Formula & Symmetry & System & Theory & Remark & Result \\
\hline
orthorhombic Zn$_{3}$Mo$_{4}$W$_{6}$O$_{26}$ (zinc molybdenum tungsten oxide) & Pbcn, no. 60 & (100) face & ML-DFT (r2SCAN) & - & ionization potential 5.06 eV \\
cubic Cu-Ir compound Cu$_{3}$Ir & Pm$\bar{3}$m, no. 221 & Cu vacancy diffusion, path: the easiest & ML-r²SCAN on a learned potential's paths & - & migration barrier E$_{m}$ 0.87 eV \\
Ga$_{0.5}$In$_{0.5}$As/GaSb$_{0.5625}$As$_{0.4375}$ heterojunction, (001) orientation, at the in-plane lattice constant of AlAs$_{0.5625}$Sb$_{0.4375}$ & - & - & ML-HSE06+SOC & this method failed a lab check & VBM of In$_{0.5}$Ga$_{0.5}$As relative to GaAs$_{0.4375}$Sb$_{0.5625}$ -0.42 eV \\
monoclinic Mg-Rh-Ga compound Mg$_{7}$Rh$_{2}$Ga$_{2}$ & C2/m, no. 12 & (113) face & ML-DFT (r2SCAN) & - & WF 3.87 eV \\
Ba2AlZrS5 & Cmc21 & (010) surface & an ML model of the study of adsorption in HSE06 (starting from r²SCAN's structures) & - & HSE06-calculated hydrogen adsorption energy ΔE_H -0.08 eV \\
trigonal Ti-Mn-Al-V compound Ti$_{3}$Mn$_{2}$Al$_{7}$V$_{5}$ & P$\bar{3}$m1, no. 164 & (11$\bar{2}$1) face & ML-DFT (r2SCAN) & - & WF 4.17 eV \\
cubic LiF(100)/cubic Mg$_{2}$Sn(110) & - & - & ML-r²SCAN+rVV10 with HSE06 band edges & - & VBM of LiF relative to Mg$_{2}$Sn -7.06 eV \\
amorphous SiO$_{2}$–HfO$_{2}$ dielectric stack incorporating a layer of Ac–Ca–O with cation fractions of 75% Ac and 25% Ca & - & - & ML-DFT (r2SCAN) & a learned potential made the glass; this method failed a lab check; the HfO2 is largely crystalline & threshold voltage shift -0.688 V \\